Machine-learning estimates for materials that may not exist:

We ran ML-r2SCAN meta-GGA on amorphous SiO2/HfO2 with an oxide layer of 50% Eu and 50% Ge (remark: a learned potential made the glass; this method failed a lab check; the HfO2 is largely crystalline) and found that its gate threshold voltage shift is -0.279 V.
We ran ML-r2SCAN meta-GGA on amorphous SiO2/HfO2 with an oxide layer of 75% W and 25% Be (remark: a learned potential made the glass; this method failed a lab check; the HfO2 is largely crystalline) and found that its gate threshold voltage shift is -0.082 V.